1. Zn-Ru compound ZnRu₇ (space group P6̄m2, No. 187): ML-r²SCAN αV/3 at 300 K 7.8 ×10⁻⁶ K⁻¹
2. ordered Sn₀.₉₃₇₅Si₀.₀₆₂₅O₂ (space group Fmmm, No. 69): ML-r²SCAN αV/3 at 300 K 4.1 ×10⁻⁶ K⁻¹